Machine-learning estimates, not calculations

1. c-In2O3, (Y_In–C_In) defect complex: ML-HSE06 (remark: shallow levels aren't counted) transition level above valence band (+2/+1) 0.52 eV
2. theta-Al2O3, (V_O–Fe_Al) defect complex: ML-HSE06 (remark: shallow levels aren't counted) transition level above valence band (+2/+1) 2.09 eV
3. 4H-SiC, (Si_C–Mg_Si) defect complex: ML-HSE06 (remark: shallow levels aren't counted) transition level above valence band (-1/-2) 2.17 eV
4. monoclinic HfO2 [P21/c], La on Hf's site next to interstitial N: surrogate HSE06 (remark: shallow levels aren't counted) transition level above valence band (0/-1) 2.84 eV